Approximate values from a learned model (not simulated directly)

1. ThPd3(130) surface (Cmcm): ML-RPBE oxygen adsorption energy calculated with the RPBE functional -1.2 eV
2. GeNb2Mo2S8 (Cmce): ML-HSE06 hybrid DFT estimated Eg 1.0 eV
3. MgPd/β-Ga2O3 (100): ML-r²SCAN with HSE06 band edges (remark: this method failed a lab check) φBn 0.1 eV
4. P-3m1 Li2CeP2(0001) on 4H SiC(0001)B, fit 3: ML-r²SCAN+rVV10 with HSE06 band edges VBO (Li2CeP2 − SiC) -0.1 eV
5. amorphous Nb46Lu43Si11 oxide: ML-r²SCAN+rVV10 (remark: a learned potential made the glass) mass per unit volume 6.2 g/cm^3
6. amorphous B75Si14Ge7Zn4 oxide: ML-r²SCAN+rVV10 (remark: a learned potential made the glass) ΔEf -2.5 eV per atom
7. niobium nitride/zinc oxide (10-10): ML-r2SCAN meta-GGA γ_int -0.6 J/m^2
8. yttrium orthovanadate (Cmcm), substitutional Zr impurity at the Y site (Zr_Y), in the growth that favours it most: ML-r²SCAN with HSE06 band edges (remark: further charges may be stable) defect formation energy at mid-gap -0.3 eV
9. cubic vanadium nitride (100) on top of cubic gallium arsenide (110): ML-r²SCAN+rVV10 with HSE06 band edges (remark: this method failed a lab check) φBn 0.8 eV
10. orthorhombic cobalt monoboride (001) on top of rhombohedral barium titanate (11-20): ML-r²SCAN+rVV10 with HSE06 band edges (remark: this method failed a lab check) φBn 0.3 eV
11. PbNb8O21 (P2/c): ML-r2SCAN meta-GGA shear modulus 61 GPa
12. YOs2B2 (Fddd): ML-r2SCAN meta-GGA plasma energy ħω_p 2.8 eV